Approximate values from a learned model for known or invented materials (not calculations)

crystal, symmetry, system, theory, ionization potential [eV]
rhombohedral CaBe2(AsO4)2(21-31) surface, R-3, from the bulk band edges, ML-r²SCAN+U, 8.26
triclinic Ni3GeO5(1 0 0) surface, P-1, from the bulk band edges, ML-r²SCAN+U, 6.02
orthorhombic ZnPdN2(1 0 0) surface, Pna21, from the bulk band edges, ML-hybrid DFT (HSE06), 5.53
SrAl2O4, P21/c, "(10-1) surface, from the bulk band edges", ML-DFT (r2SCAN), 6.85